Surrogate-model predictions

{"formula": "A-lanthanum(III) oxide", "case": "C–Y defect pair (C(La)–Y(La))", "xc": "estimated HSE", "remark": "shallow levels aren't counted", "(1+/3-) transition level above the valence band [eV]": 4.05}
{"formula": "zinc-blende GaAs", "sg": "F-43m", "case": "Fe on Ga's site next to La on Ga's site", "xc": "estimated HSE", "remark": "shallow levels aren't counted", "(1+/0) donor level above the valence band [eV]": 0}
{"formula": "zinc-blende SiGe", "sg": "F-43m", "case": "O on Ge's site next to interstitial O, an ordered alloy", "xc": "surrogate HSE", "remark": "shallow levels aren't counted", "(0/2-) transition level above the valence band [eV]": 1.06}
{"formula": "alpha-Al2O3", "sg": "R-3c", "case": "interstitial Cu next to interstitial Ni", "xc": "ML-predicted HSE", "remark": "shallow levels aren't counted", "(3+/2+) triple donor level above the valence band [eV]": 2.45}